ML-r2SCAN gives a Be3Ir electrode on amorphous SiO2 (remark: a learned potential made the glass) a unrelaxed work of separation of 2.4 J/m².

ML-r2SCAN predicts that Ag2InAlSe2S2 in C2 has an estimated band gap of 1.2 eV.

ML-r2SCAN+U predicts that monoclinic VScOS2 in C2/m, monoclinic (remark: without LO-TO splitting) has a highest zone-center phonon frequency of 548 cm⁻¹.

ML-r2SCAN+rVV10 with HSE06 band edges gives GeO2(101) (P4_2/mnm) grown on ScCl3(0001) (R-3) a valence offset (film less substrate) of 0.2 eV.

ML-r2SCAN gives Zn2PdPt3F18 in C2 (at 300 K) an isotopically pure lattice thermal conductivity of 2.7 W/(m K).

ML-HSE06 with spin–orbit coupling gives the InAs0.875P0.125–In0.25Al0.75As heterointerface, (001) orientation, at the in-plane lattice constant of AlAs0.375Sb0.625 (remark: this method failed a lab check) a hole barrier from the first layer into the second of 0.2 eV.

ML-r2SCAN+rVV10 predicts that triclinic P4Au4Br3ClF12 in P-1, triclinic has a mean electron effective mass of 1.7 electron masses.

ML-r2SCAN predicts that rhombohedral VYP2 in R3m, rhombohedral has an estimated band gap of 0.0 eV.

ML-HSE06 with spin–orbit coupling predicts that the Al0.125Ga0.875P–GaP heterointerface, (001) orientation, at the in-plane lattice constant of GaP (remark: this method failed a lab check) has a hole barrier from the first layer into the second of -0.1 eV.

ML-r2SCAN+D3 predicts that amorphous Ge13Si17Se70 (remark: a learned potential made the glass) has a formation energy of -0.3 eV/atom.

ML-HSE06 predicts that the (010) surface of RbEuBr3 in Pnma (from the bulk band edges) has an ionization potential of 4.2 eV.

ML-r2SCAN+rVV10 predicts that triclinic C8H10CoP4O6Se2 in P-1, triclinic has a shear modulus of 8 GPa.

ML-r2SCAN with HSE06 band edges gives a Ni5Ga3 contact to O-terminated diamond(111) (remark: this method failed a lab check) an electron barrier of 4.0 eV.

ML-r2SCAN+rVV10 gives the (010) face of triclinic Ni14Nb3Te12 in P-1, triclinic a surface energy of 0.3 J/m².

ML-rev-vdW-DF2 predicts that Cs4Sn2Br3Cl9 in Amm2 has an estimated band gap of 2.0 eV.

an ML model of the study of a defect (r2SCAN, against HSE06's band edges) predicts that Sb on Sn's site in Sn4O3Te in Pmn21 (remark: further charges may be stable) has a defect's formation energy in mid-gap, under the growth that favours it of 0.7 eV.

ML-r2SCAN+rVV10 gives MgO(100) (Fm-3m)/Cu(111) (Fm-3m) (remark: this method failed a lab check) a work of separation of 0.9 J/m².

ML-r2SCAN gives tetragonal SnNiNb2 in P4/mmm, tetragonal a shear modulus of 59 GPa.

ML-r2SCAN gives cubic BiAg2 in Fd-3m, cubic a plasma frequency of 5.2 eV.

ML-r2SCAN+rVV10 predicts that the (11-20) face of rhombohedral In2CdZnSb2Se2 in R3m, rhombohedral has an ionization potential of 5.0 eV.

ML-r2SCAN+rVV10 with HSE06 band edges gives I4/mcm Ni2B(110) on Fm-3m MgSe(100) (remark: this method failed a lab check) an electron barrier of 0.7 eV.

ML-r2SCAN+rVV10 with HSE06 band edges predicts that monolayer WSe2 on Ni(111) (remark: this method failed a lab check) has an electron barrier of 0.8 eV.

ML-r2SCAN+rVV10 predicts that Sb2Te(0001) (P-3m1)/Ca(100) (Fm-3m) (remark: this method failed a lab check) has a work of separation of 1.8 J/m².

ML-r2SCAN+D4 gives tetragonal Sr3Y3Si3NiAu4 in P4mm, tetragonal an estimated band gap of 0.0 eV.

ML-r2SCAN+U predicts that Fe4MoO5 in Cmce has a formation energy of -1.4 eV per atom.

ML-HSE06 predicts that Ag3VSe2S2 in Cmm2 has an electronic permittivity of 5.2.

ML-r2SCAN+rVV10 predicts that Pm-3m TiRu(110) on Fm-3m UN2(111) (remark: this method failed a lab check) has a work of separation of 3.8 J/m².

ML-r2SCAN gives the (011) face of monoclinic Cu8Rb3S6 in P2_1/c, monoclinic a surface energy of 0.3 J/m².

an ML model of an optimally tuned hybrid gives K2HgGeTe4 in I-42m an estimated band gap of 1.2 eV.

ML-r2SCAN predicts that B14Co67Fe15P4 glass (remark: a learned potential made the glass) has a density of 8.2 g/cm³.

ML-r2SCAN+rVV10 gives monolayer WS2 on Y(10-10) a unrelaxed work of separation of 1.8 J/m².

ML-r2SCAN predicts that tetragonal Sc2Ra3S6 in I4/mmm, tetragonal has an estimated band gap of 1.5 eV.